Estimated by a model fitted to DFT

At the ML-predicted DFT-HSE06 level, Nb replacing In adjacent to Sn replacing Ga in monoclinic IGZO (space group P2/m) (ordered alloy) shows an E_bind for EF at the VBM (energy cost of separating the pair) of -0.48 eV.